Estimates for ideal, clean interfaces

Pt2Si (101)/NaInSe2 (11-20) | surrogate r²SCAN+rVV10 (remark: this method failed a lab check: work of separation) | work of separation: 1.25 J/m²
Pm-3m PrMg(100) on Fd-3m LuIr2(100) | surrogate r²SCAN+rVV10 | work of separation: 3.55 J/m²
VIr3 (100)/ZnAs (010) | surrogate r²SCAN+rVV10 (remark: this method failed a lab check: work of separation) | work of separation: 3.02 J/m²
TiSb2 (110)/ScAl3N4 (010) [wurtzite (11-20)] | surrogate r²SCAN+rVV10 (remark: this method failed a lab check: work of separation) | work of separation: 1.31 J/m²